Surrogate-model predictions

{"formula": "tetragonal TiSrO3", "case": "gallium at the strontium position adjacent to germanium at the titanium position", "xc": "ML-hybrid DFT (HSE06)", "remark": "shallow levels aren't counted", "(+/−) thermodynamic transition level above the valence band edge [eV]": 3.19}